Estimates, from a fitted model

# ML-estimated thermal conductivity [W/(m K)]; ML-estimated heat of formation [eV/atom]
Zr2GaSb3: 17.4 -0.69
Sm2Zn2As3: 1.63 -1.0
CaTb2Hg2: 19.0 -0.53
Cs0.6Rb0.4Br: 0.81 -2.1
Ga1.96Al0.04Te5: 0.90 -0.32
K3Nd3P4O16: 1.75 -3.1
CClO2: 2.79 -0.59
CeAgCdAs2: 1.40 -0.74
Hf5FeSb3: 6.8 -0.61
RuTe2Se6: 1.32 -0.16
Zn4.89Nd0.11P3O12F: 2.05 -2.4
CuCr1.65Sn0.35S4 (No. 227): 1.74 -0.76
TiK2Br2Cl4 (No. 225): 0.71 -1.9
CsAg2Cl3: 0.194 -1.2
LiVTe3: 1.37 -0.55
SrZr0.65Ti0.35N2: 3.63 -1.5